# Properties predicted by machine learning for known or invented materials (not first-principles results)

[ML-r²SCAN+rVV10] amorphous Ta55Ti30Sr15 oxide (remark: a learned potential made the glass): per-atom formation energy = -3.2 eV atom⁻¹
[ML-r²SCAN] delta-Ga₃Ni₅, gallium–nickel anti-site defect pair, charge: 0: close anti-site pair energy = 1.0 eV
[ML-PBEsol+U] Ca3CrO5 [P4/nmm]: static dielectric constant κ = 18
[ML-r²SCAN+rVV10] monoclinic AlBiS₃ [P2₁/m]: isotopically pure average lattice thermal conductivity at 300 K (r2SCAN, BTE) = 2.9 W/mK